About these data: all values are estimated by a machine-learned model of the named method and are neither calculated nor measured. Some random noise has been added.

Entry for the H_i–In_Ge pair in α-quartz GeO2 (P3121, #152): ML-hybrid DFT (HSE06) complex binding energy (> 0 is attractive) for neutral pair from neutral constituents = about 4.7 eV.
If ML-hybrid DFT (HSE06) is used for In on Al's site next to Ru on Al's site in zinc-blende AlAs (F-43m), the resulting binding energy (positive if they attract) (between neutral defects) is 0.3 eV.
For Pt on Ce's site next to interstitial O in ceria (CeO2) (Fm-3m), ML-hybrid DFT (HSE06) gives the complex binding energy for neutral defects (positive = bound) as about 0.0 eV.
In the ML-hybrid DFT (HSE06) description of B on Si's site next to Ta on Si's site in Si2N2O (Cmc21), the complex binding energy (energy cost of separating the pair) for neutral defects is about 5.0 eV.
Applied to the complex formed by hydrogen at the nitrogen position and lanthanum at the aluminum position in 2H-aluminum nitride, ML-hybrid DFT (HSE06) gives the complex binding energy (> 0 is attractive) for neutral defects as about 1.92 eV.
For a system consisting of a pair made of the Hf interstitial and the Co interstitial in ZnSe (zinc(II) selenide), the ML-hybrid DFT (HSE06) binding energy of the complex (neutral pair from neutral constituents, energy cost of separating the pair) is 2.4 eV.
Checked the ML-hybrid DFT (HSE06) binding energy of the complex (energy cost of separating the pair) for neutral defects for the complex formed by the Ru interstitial and a substitutional Bi impurity at the S site in tungstenite (tungsten disulfide) (P6_3/mmc) and got 1.0 eV.
In the case of the silicon–tantalum complex (Si_O–Ta_i) in hexagonal lanthanum oxide (P-3m1), the binding energy of the complex (neutral defects, > 0 is attractive) from ML-hybrid DFT (HSE06) is 3.5 eV.
Q: What is the ML-hybrid DFT (HSE06) binding energy (positive if they attract) (between neutral defects) for Mo on In's site next to Sc on In's site in bixbyite In2O3 (Ia-3)? A: 0.3 eV.
Property: binding energy (positive if they attract) (between neutral defects); system: Ag on Ga's site next to F on Sb's site in zinc-blende GaSb (F-43m); ML-hybrid DFT (HSE06) value: 2.0 eV.
Estimated Eb (positive = bound) for neutral defects for the Co_B-Se_As complex in cubic boron arsenide (ML-hybrid DFT (HSE06)): 1.13 eV.
System: an interstitial manganese atom adjacent to an arsenic atom occupying an oxygen lattice site (Mn_i–As_O) in sinoite (Si2N2O); functional: ML-hybrid DFT (HSE06); E_bind for neutral pair from neutral constituents (energy released on pairing): 4.6 eV.
The ML-hybrid DFT (HSE06) complex binding energy (positive if bound) for neutral defects for an interstitial vanadium atom adjacent to a Re dopant on an In site in InGaZnO4 (P2/m, an ordered alloy) is 1.9 eV.
Checked the ML-hybrid DFT (HSE06) binding energy for neutral pair from neutral constituents (positive means attraction) for substitutional bromine on the oxygen site adjacent to copper at an interstitial site (Br<sub>O</sub>–Cu<sub>i</sub>) in tetragonal SnO and got -0.14 eV.
As for a vacancy–Re defect pair (V$_\text{O}$–Re$_\text{In}$) in InGaZnO$_4$ (#10, an ordered alloy), the complex binding energy (energy released on pairing) for neutral pair from neutral constituents with ML-hybrid DFT (HSE06) comes out at 0.2 eV.
